Estimates from a network trained on simulations for real and hypothetical materials

| crystal | symmetry | system | theory | remark | result |
|---|---|---|---|---|---|
| Cu4Si4V3 | Immm | - | ML-r2SCAN meta-GGA | - | bulk modulus 156 GPa |
| F6KTcTl | P-31c | - | ML-r2SCAN meta-GGA | without LO-TO splitting | highest zone-center phonon 567 cm-1 |
| C2CoLa | P-6 | neutral C vacancy, μ_C at the C-rich limit | ML-r2SCAN meta-GGA | - | formation energy 1.53 eV |
| interface of InxGa1−xAs (x = 0.25) with In0.4375Al0.0625Ga0.5As0.875Sb0.125 (substrate: InP(001)) | - | - | ML-HSE06 with spin–orbit coupling | this method failed a lab check | electron barrier from the first layer into the second 0.04 eV |
| AuZnGaTe3 | Cm | (112) surface | ML-r2SCAN meta-GGA | - | surface energy 0.27 J/m2 |
| MoP(10-10) [P-6m2]/HfSe2(0001) [P-3m1] interface | - | - | ML-r²SCAN+rVV10 with HSE06 band edges | this method failed a lab check | electron barrier 0.42 eV |
| a-Si0.6Ti0.4O1.71N0.19 on top of GaN | - | - | ML-r²SCAN with hybrid band edges | a learned potential made the glass; this method failed a lab check | electron barrier 1.73 eV |
| Li(110) on a WO2(111) (tugarinovite type) substrate | - | - | ML-r²SCAN+rVV10 | this method failed a lab check | work of separation 2.16 J/m² |
| B3Fe5Ga16In6 | P-3 | - | ML-r2SCAN meta-GGA | - | formation energy 0.04 eV/atom |
| In–Ge metallic glass (79 at.% In and 21 at.% Ge) | - | - | ML-r²SCAN with HSE06's shift | a learned potential made the glass; this method failed a lab check | estimated Tauc gap 0.69 eV |
| NiRhRu | F-43m | - | ML-r2SCAN meta-GGA | without LO-TO splitting | highest zone-center phonon 238 cm-1 |
| CuGeZr4 | I422 | - | ML-r²SCAN+rVV10 | - | bulk modulus 123 GPa |
| RaNaF6 | P-1 | - | ML-r2SCAN meta-GGA | - | hole mass 9.4 m_e |
| a-Si–As–Sb–Se (18 at.% Si, 33 at.% As, 9 at.% Sb and 40 at.% Se) | - | - | an ML model of a learned potential | - | density 3.95 g/cm³ |
| Rb5ZnGeBr3 | P4/nmm | - | ML-r²SCAN+D4 | - | formation energy -1.17 eV/atom |
| I6ThTl2 | C2/c | - | ML-r²SCAN+rVV10 | - | electron effective mass 3.4 m_e |
| interface of BaSnO3 with LaScO3 (substrate: K0.5Na0.5TaO3(001)) | - | - | an ML model of a dielectric-dependent hybrid with spin–orbit coupling | this method failed a lab check | electron barrier from the first layer into the second 3.23 eV |
| a-Al–Te–Se–S (15 at.% Al, 23 at.% Te, 41 at.% Se and 21 at.% S) | - | - | ML-r²SCAN with HSE06's shift | a learned potential made the glass; this method failed a lab check | estimated Tauc gap 0.92 eV |
| a-Ga–Ge–Sb–S (19 at.% Ga, 52 at.% Ge, 5 at.% Sb and 24 at.% S) | - | - | ML-r²SCAN+D3 | a learned potential made the glass | formation energy -0.21 eV/atom |
| Na2O6SiTe | R3 | - | ML-HSE06 hybrid DFT | - | estimated band gap 5.32 eV |
| a-Si0.6Al0.19Mg0.11Zn0.1Ox | - | - | ML-r2SCAN meta-GGA | a learned potential made the glass | static dielectric constant 5.76 |
| Co2CrLi3O10Te2 | P1 | - | ML-r²SCAN+U | - | electron effective mass 0.78 m_e |
| ScB2 on GaSb(110) | - | - | ML-r²SCAN with HSE06 band edges | this method failed a lab check | electron barrier 0.35 eV |
| FeGe2LaO7 | P2_1/c | - | ML-r²SCAN+U | without LO-TO splitting | highest zone-center phonon 867 cm-1 |